compound	functional	shortest distance across [Å]
cubic AgBr(100) on top of hexagonal Al₅C₃N(0001)	ML-r²SCAN+rVV10	2.46
trigonal La₂O₂S(011̄1) on top of cubic RbF(100), fit 2	ML-r²SCAN+rVV10	2.58
orthorhombic SiSe₂(100) on top of orthorhombic SrSnO₃(001), fit 2	ML-r²SCAN+rVV10	2.88
I4/mmm TiAl3(112) on P3121 BaZnO2(01-12)	ML-r²SCAN+rVV10	1.81
hexagonal TaS₂(0001) on top of cubic BAs(110), fit 2	ML-r²SCAN+rVV10	2.18
orthorhombic Ni₃B(001) on top of trigonal SnSe₂(0001)	ML-r²SCAN+rVV10	2.15
hexagonal WSe₂(0001) on top of Ruddlesden-Popper Ca₃Ti₂O₇(100)	ML-r²SCAN+rVV10	3.20
tetragonal TaAs(001) on top of tetragonal SrTiN₂(001)	ML-r²SCAN+rVV10	2.06
α-B₆O(101̄1) on top of tetragonal NiF₂(101)	ML-r²SCAN+rVV10	1.45
cubic CoAl(110) on top of orthorhombic RuAs₂(010), fit 2	ML-r²SCAN+rVV10	2.30
Fm-3m PbF2(110) on Cmc21 Sr2Nb2O7(010)	ML-r²SCAN+rVV10	2.47
cubic CsBr(110) on top of cubic Lu₂Ti₂O₇(110)	ML-r²SCAN+rVV10	2.80